Estimates, from a fitted model

Table. ML-estimated P-wave velocity [km/s].
Nb2RhC (P63/mmc): 6.2
Sr2CdSb2: 3.52
BaFe1.89Co0.11As2: 4.36
InTcCl7: 2.93
MnBe3Re2O11: 5.3
CuGa0.4Sb0.6Te2: 3.32
BaLiLaAs2 (P-3m1): 4.18
Cd2Ag2Se3: 3.26
AlFe2N: 7.2
Sc0.92Nb0.08: 5.4
Ga7O10: 7.0
SrEuSn: 3.26
Fe0.95Ga0.05: 5.8